The following values are all machine-learning estimates of the named functional's results, rather than calculations or measurements. Some random noise has been added.

For the Cu(111)/TiN(001) interface with B at 14.0 atoms per nm² (remark: not checked against measurements), the impurity-modified work of separation expected from estimated r2SCAN is about 1.56 J/m2.
If you need the minimum segregation energy (interface minus semiconductor interior, at the most favourable site) for an interstitial Hf atom where ErSb meets Si(110) (remark: an idealized interface), estimated r2SCAN gives about -3.13 eV.
Question: For Co on Si's site next to La on Si's site in diamond cubic Si (Fd-3m), what is the binding energy (positive if they attract) (between neutral defects) in estimated HSE06? Answer: about 1.7 eV.
Checked the estimated HSE06 complex binding energy (positive means attraction) for neutral pair from neutral constituents for the C-W pair (C_Ge–W_Ge) in diamond-cubic Ge and got 0.88 eV.
In this work, the binding energy (positive if they attract) (between neutral defects) for a P–B defect pair (P_O–B_Al) in θ-aluminium oxide at the estimated HSE06 level is 1.05 eV.
Going by estimated r2SCAN+rVV10, the relaxed work of separation for the Cu(111)/NiGe(011) interface after the addition of an amount of N equivalent to 0.55 ML (remark: this method has passed no lab check, and failed one on pairs that react) should be 1.72 J/m2.
For the nearest-neighbour configuration of Re substituting for Mo and a single Pd adatom in 1L MoS2, the complex binding energy (sum of the two neutral formation energies minus that of the neutral pair) expected from estimated HSE06 is 1.4 eV.
Checked the estimated r2SCAN+rVV10 relaxed work of separation (impurity left on the energetically preferred surface) for baddeleyite-type HfO2(-111) coated with Cu(001), with B at a coverage of 0.64 ML at the boundary (remark: this method failed a lab check: a work of adhesion's change between two substrates) and got 1.2 J/m2.
The value we adopt for the estimated HSE06 binding energy (positive if they attract) (between neutral defects) of a defect pair of a substitutional Hf impurity and a substitutional O impurity in α-Ge is 3.22 eV.
Q: What is the estimated HSE06 binding energy (positive if they attract) (between neutral defects) for interstitial Mo next to interstitial Ru in rutile GeO2 (P42/mnm)? A: -0.1 eV.
